# Predictions of a model fitted to DFT for materials that may not exist (not calculations)

We ran ML-r2SCAN+U+rVV10 on Cl6 Cs2 I1 In1 (Fm-3m) (remark: without LO-TO splitting) and found that its top zone-centre optical mode is 308 1/cm.
We ran ML-r²SCAN on Cu1 F6 Tl2 (P21/c) (remark: without LO-TO splitting) and found that its top zone-centre optical mode is 501 1/cm.
We ran ML-r2SCAN+rVV10 on Ba1 Cu1 Sb1 Se5 Sr1 (Pnma) (remark: without LO-TO splitting) and found that its top zone-centre optical mode is 231 1/cm.
When Cs2 F3 O3 Tc1 (Cmc21) is calculated with ML-r2SCAN+rVV10 (remark: without LO-TO splitting), the top zone-centre optical mode is 1007 1/cm.
When LiLa3GeS7 (P63) is calculated with ML-r2SCAN+rVV10 (remark: without LO-TO splitting), the top zone-centre optical mode is 442 1/cm.
We ran ML-r2SCAN+rVV10 on Ba1 Ca2 S4 Sr1 (Imma) (remark: without LO-TO splitting) and found that its top zone-centre optical mode is 277 1/cm.
When Cs3K3As2 (Pc) is calculated with ML-r2SCAN+rVV10 (remark: without LO-TO splitting), the top zone-centre optical mode is 150 1/cm.
When Mn2 P2 Te6 (R-3) is calculated with ML-r2SCAN+rVV10 (remark: without LO-TO splitting), the top zone-centre optical mode is 404 1/cm.
We ran ML-r²SCAN on Sr2CaWO6 (P21/c) (remark: without LO-TO splitting) and found that its top zone-centre optical mode is 813 1/cm.
We ran ML-r2SCAN+rVV10 on Sb4 Se3 Te3 (R3m) (remark: without LO-TO splitting) and found that its top zone-centre optical mode is 193 1/cm.
When Ca1 O4 Sn2 Sr1 (Pmmm) is calculated with ML-r2SCAN+rVV10 (remark: without LO-TO splitting), the top zone-centre optical mode is 625 1/cm.
We ran ML-r²SCAN on As15 Ba7 O46 Sm1 (P21/c) (remark: without LO-TO splitting) and found that its top zone-centre optical mode is 906 1/cm.